These calculated values have been blurred a little, so none is exact.

The table lists the approximate PBE0 (2-/1-) defect level above the top of the valence band for a nearest-neighbor $\mathrm{Zr_{Sc}}$–$\mathrm{Zr_{Sc}}$ pair in C-type scandium oxide as 6.25 eV.
Within the approximate PBE0 approximation, the (2+/3+) defect level above the top of the valence band for a nearest-neighbor $\mathrm{Sr_{La}}$–$\mathrm{N_{O}}$ pair in A-type lanthanum oxide (remark: the host may rearrange around N_O–Sr_La(+2)) takes the value about 1.63 eV.
At the approximate DFT-r2SCAN level, the (0/1+) defect level above the top of the valence band for a nearest-neighbor $\mathrm{V_{Si}}$–$\mathrm{Hf_{Si}}$ pair in alpha-quartz silica (remark: a lower state of Hf_Si–v_Si(+1) may be missing; Hf_Si–v_Si can rearrange into a lower defect) is about -0.04 eV.
According to approximate DFT-r2SCAN, the (4+/5+) defect level above the top of the valence band for a nearest-neighbor $\mathrm{Nb_{Hf}}$–$\mathrm{N_{O}}$ pair in monoclinic hafnium oxide (remark: the host may rearrange around N_O–Nb_Hf(+4)) equals 0.2 eV.
We report the approximate PBE0 (1+/2+) defect level above the top of the valence band for a nearest-neighbor $\mathrm{V_{Ga}}$–$\mathrm{Li_{Zn}}$ pair in monoclinic IGZO (P2/m, no. 10, compositionally ordered alloy) (remark: the host may rearrange around Li_Zn–v_Ga(+2); the host may rearrange around Li_Zn–v_Ga(+1); Li_Zn–v_Ga can rearrange into a lower defect) as 0.7 eV.
